Caption: MgCu$_{2}$Si$_{0.9}$Sn$_{0.1}$S$_{4}$ unit cell. ML-estimated band gap: 2.6 electronvolts.
In what follows, the ML-estimated fundamental band gap of AgNbK$_{2}$Se$_{4}$ is taken as 2.1 electronvolts.
AgBiBr$_{1.84}$Cs$_{2}$I$_{4.16}$ (room temperature) — ML-estimated bandgap: 1.56 eV
Thanks — so Y$_{0.5}$Er$_{0.5}$VO$_{4}$ has an ML-estimated fundamental band gap of 3.7 electron volts, right?